| compound | theory | remark | result |
|---|---|---|---|
| In0.25Ga0.75As0.125Sb0.875/In0.4375Al0.0625Ga0.5As0.875Sb0.125 heterojunction on InP(001) | ML-HSE06 + spin-orbit coupling | this method failed a lab check | Ec(In0.4375Al0.0625Ga0.5As0.875Sb0.125) - Ec(In0.25Ga0.75As0.125Sb0.875) -0.54 eV |
| GaP/In0.5Al0.5As0.75P0.25 heterojunction on In0.3125Ga0.6875As(001) | ML-HSE06 + spin-orbit coupling | this method failed a lab check | Ec(In0.5Al0.5As0.75P0.25) - Ec(GaP) 0.28 eV |
| InxGa1−xSb (x = 0.5)/Zn0.1875Cd0.3125Mg0.5Se heterojunction on AlSb(001) | ML-HSE06 + spin-orbit coupling | this method failed a lab check | Ec(Zn0.1875Cd0.3125Mg0.5Se) - Ec(In0.5Ga0.5Sb) 0.07 eV |
| In0.625Al0.0625Ga0.3125As/ZnS1−xTex (x = 0.75) heterojunction on GaSb(001) | ML-HSE06 + spin-orbit coupling | this method failed a lab check | Ec(ZnS0.25Te0.75) - Ec(In0.625Al0.0625Ga0.3125As) 1.05 eV |